Surrogate-model predictions

When Y on the Hf site paired with a Hf vacancy [-5] in HfO2 (monoclinic) is calculated with ML-HSE06, the hopping barrier for long-range diffusion is 2.77 eV.